Surrogate-model predictions

Q: What does estimated DFT-HSE06 give for F on Sb's site next to Ga on Sb's site in zinc-blende GaSb (F-43m)?
A: The binding energy (positive if they attract) (F_Sb(0) + Ga_Sb(-2) → F_Sb–Ga_Sb(-2)) is 0.35 eV.